A fitted model's guesses (not simulated directly):

ML-r²SCAN with HSE06's shift predicts that amorphous Ge66Hf34 oxide (remark: a learned potential made the glass; this method failed a lab check) has a predicted band gap energy by the Tauc method of 4.91 eV. ML-r²SCAN with HSE06's shift predicts that amorphous aluminum-tellurium-selenium (56 at.% Al, 20 at.% Te and 24 at.% Se) (remark: a learned potential made the glass; this method failed a lab check) has a predicted band gap energy by the Tauc method of 1.81 eV. ML-r²SCAN with HSE06's shift predicts that a-Nb17.8Bi15.1O67.1 (remark: a learned potential made the glass; this method failed a lab check) has a predicted band gap energy by the Tauc method of 3.78 eV. ML-r²SCAN with HSE06's shift predicts that a-Ta16.5Hf8.6Si5.5O69.4 (remark: a learned potential made the glass; this method failed a lab check) has a predicted band gap energy by the Tauc method of 4.91 eV. ML-r²SCAN with HSE06's shift gives amorphous hafnium-silicon-arsenic-tellurium (12 at.% Hf, 8 at.% Si, 37 at.% As and 43 at.% Te) (remark: a learned potential made the glass; this method failed a lab check) a predicted band gap energy by the Tauc method of 0.96 eV. ML-r²SCAN with HSE06's shift gives amorphous aluminum-selenium (29 at.% Al and 71 at.% Se) (remark: a learned potential made the glass; this method failed a lab check) a predicted band gap energy by the Tauc method of 1.96 eV. ML-r²SCAN with HSE06's shift gives amorphous Mo44Al39B17 oxide (remark: a learned potential made the glass; this method failed a lab check) a predicted band gap energy by the Tauc method of 4.17 eV. ML-r²SCAN with HSE06's shift gives amorphous 63.9SiO<sub>2</sub>-24.5La<sub>2</sub>O<sub>3</sub>-11.6Al<sub>2</sub>O<sub>3</sub> (mol%) (remark: a learned potential made the glass; this method failed a lab check) a predicted band gap energy by the Tauc method of 6.41 eV. ML-r²SCAN with HSE06's shift predicts that a-Ti26Al5.1Nb2.7O66.3 (remark: a learned potential made the glass; this method failed a lab check) has a predicted band gap energy by the Tauc method of 4.05 eV. ML-r²SCAN with HSE06's shift gives a-B19.8Hf16.8O63.4 (remark: a learned potential made the glass; this method failed a lab check) a predicted band gap energy by the Tauc method of 6.01 eV. ML-r²SCAN with HSE06's shift predicts that amorphous Ge7S34Te59 (remark: a learned potential made the glass; this method failed a lab check) has a predicted band gap energy by the Tauc method of 0.68 eV. ML-r²SCAN with HSE06's shift gives a-Ta26.7Mg3.3O70 (remark: a learned potential made the glass; this method failed a lab check) a predicted band gap energy by the Tauc method of 4.68 eV.